Estimates, from a fitted model

Columns: ML-estimated coefficient of linear thermal expansion [10⁻⁶/K]; ML-estimated Debye temperature θ_D [K]; ML-estimated bulk modulus [GPa]; ML-estimated fusion temperature [K]
Sm4P6O21 = 10.8 440 88 1500
CeCu2Si0.5Al1.5 = 13.4 330 97 1400
Ag2CuS2O6 = 16.4 240 42.3 740
Yb2Hf2S7 (Fm-3m, no. 225) = 9.3 270 77 1800
CsHfRhO4 = 10.0 300 90 1700
Ta0.95Hf0.05Si2 (P6_222, no. 180) = 8.4 550 195 2300
Ga6P = 14.8 290 59 540
Re5SiB2 = 6.8 380 360 2500